Neural-network predictions for materials that may not exist (not calculations).

melt-quenched amorphous Se0.45Hf0.38In0.17 by ML-r²SCAN (remark: a learned potential made the glass) -> static k value 21.3
amorphous Si63Ba37 oxynitride with 50% N by ML-r²SCAN (remark: a learned potential made the glass) -> static k value 11.4